compound  symmetry  system  theory  remark  transition level above valence band (0/-1) [eV]
CuSbSe2  Pnma  N on Se's site  ML-r2SCAN+rVV10 with HSE06 band edges  further charges may be stable  0.00
Lu<sub>3</sub>Ga<sub>5</sub>O<sub>12</sub> garnet  -  vanadium atom occupying a Ga lattice site  ML-HSE  further charges may be stable  4.75
Mg<sub>3</sub>In<sub>2</sub>P<sub>4</sub>  C2/c  Ni<sub>Mg</sub>  ML-HSE  further charges may be stable  0.91
K<sub>4</sub>Zn<sub>2</sub>SeS<sub>5</sub>  P1  S<sub>K</sub>  ML-r2SCAN+rVV10 with HSE06 band edges  further charges may be stable  0.97
Ge2SeS  Pmc21  Sb on Ge's site  ML-HSE  further charges may be stable  1.20
MgSn<sub>2</sub>O<sub>5</sub>  Cmcm  Mn<sub>Mg</sub>  ML-r2SCAN with HSE06 band edges  further charges may be stable  4.22
CsOH·3H<sub>2</sub>O  P2<sub>1</sub>/c  Sr<sub>Cs</sub>  ML-DD-RSH-CAM  further charges may be stable  8.91
SiS<sub>2</sub>  P2<sub>1</sub>/c  Al<sub>Si</sub>  ML-HSE  further charges may be stable  0.76
Cd5TeS4  I-4m2  N on Te's site  ML-r2SCAN+rVV10 with HSE06 band edges  further charges may be stable  0.21
Ca<sub>3</sub>Ga<sub>2</sub>As<sub>4</sub>  C2/c  v<sub>Ca</sub>  ML-r2SCAN with HSE06 band edges  further charges may be stable  0.00
Li<sub>2</sub>Mg<sub>2</sub>(SO<sub>4</sub>)<sub>3</sub>  Pbcn  Cl<sub>O</sub>  ML-r2SCAN with HSE06 band edges  further charges may be stable  3.96
LiIO  I4/mmm  N<sub>O</sub>  ML-HSE  further charges may be stable  1.36
YOF  P2<sub>1</sub>/c  Mg<sub>Y</sub>  ML-HSE  further charges may be stable  0.88
GaP  F-43m  Be<sub>Ga</sub>  ML-HSE  further charges may be stable  0.03
BiB<sub>2</sub>O<sub>4</sub>F  P3<sub>2</sub>  Pb<sub>Bi</sub>  ML-r2SCAN with HSE06 band edges  further charges may be stable  1.55
Cu<sub>3</sub>NbSe<sub>2</sub>O<sub>2</sub>  Cmm2  v<sub>Nb</sub>  ML-DD-RSH-CAM  further charges may be stable  1.13
Mg<sub>6</sub>GeO<sub>8</sub>  Fm-3m  Li<sub>Mg</sub>  ML-HSE  further charges may be stable  0.81
V2O5  Pnma  Fe on V's site  ML-r2SCAN+rVV10 with HSE06 band edges  further charges may be stable  2.31
SeCl<sub>2</sub>O<sub>6</sub>  C2/c  v<sub>O</sub>  ML-r2SCAN+rVV10 with HSE06 band edges  further charges may be stable  2.97
HfV<sub>2</sub>O<sub>7</sub>  Pa-3  Si<sub>V</sub>  ML-HSE  further charges may be stable  0.92
Sr<sub>6</sub>BaZr(BO<sub>3</sub>)<sub>6</sub>  R-3  Pd<sub>O</sub>  ML-r2SCAN with HSE06 band edges  further charges may be stable  3.76
CaTiTeO<sub>6</sub>  P312  Al<sub>Ti</sub>  ML-HSE  further charges may be stable  1.00
ZnS  F-43m  Sm on S's site  ML-HSE  further charges may be stable; 4f levels left out  2.65
Ca<sub>3</sub>SiP<sub>4</sub>  Pnma  B<sub>Si</sub>  ML-r2SCAN+rVV10 with HSE06 band edges  further charges may be stable  0.20
Cs<sub>2</sub>Te<sub>3</sub>  Cmc2<sub>1</sub>  Cl<sub>Te</sub>  ML-r2SCAN+rVV10 with HSE06 band edges  further charges may be stable  0.89
Mg<sub>2</sub>Ga<sub>2</sub>PN<sub>5</sub>  Pna2<sub>1</sub>  v<sub>N</sub>  ML-HSE  further charges may be stable  3.22
SbB15Se16  Cm  Se vacancy  ML-r2SCAN with HSE06 band edges  further charges may be stable  1.02
Sr<sub>3</sub>GeO  Pnma  Al<sub>Ge</sub>  ML-r2SCAN+rVV10 with HSE06 band edges  further charges may be stable  0.24
BaYCuSe<sub>3</sub>  Cmcm  Ge<sub>Ba</sub>  ML-r2SCAN+rVV10 with HSE06 band edges  further charges may be stable  1.49
TiPtGe  F-43m  Fe<sub>Ge</sub>  ML-r2SCAN with HSE06 band edges  further charges may be stable  0.54
AlTiVO<sub>6</sub>  P4<sub>2</sub>nm  Va<sub>O</sub>  ML-r2SCAN with HSE06 band edges  further charges may be stable  2.06
MgSn(BO3)2  R-3  N on O's site  ML-HSE  further charges may be stable  3.28